ML-r²SCAN gives LaHfRh2Fe2 in P4/mmm a bulk modulus of 130 GPa.

ML-r²SCAN predicts that RaSiRuN in P2/m has a bulk modulus of 91 GPa.

ML-r²SCAN predicts that TaPt6Si in Fm-3m has a bulk modulus of 265 GPa.

ML-r²SCAN predicts that triclinic Cd5Ta3O12 in P1 has a bulk modulus of 141 GPa.

ML-r²SCAN predicts that tetragonal HfTaMn in I4mm has a bulk modulus of 178 GPa.

ML-r²SCAN gives orthorhombic Hf2MnTi in Cmcm a bulk modulus of 98 GPa.

ML-r²SCAN predicts that triclinic La2HfSi2Rh2 in P1 has a bulk modulus of 94 GPa.

ML-r²SCAN gives Ca3In2P4 in C2/c a bulk modulus of 51.8 GPa.

ML-r²SCAN+rVV10 predicts that orthorhombic CoSi3N5 in Aem2 has a bulk modulus of 185 GPa.

ML-r²SCAN gives tetragonal LiMo3S4 in I-4 a bulk modulus of 65 GPa.

ML-r²SCAN gives rhombohedral Ca2Sc8N9 in R-3m a bulk modulus of 163 GPa.

ML-r²SCAN predicts that Ti3Au2C2Sb in R3m has a bulk modulus of 152 GPa.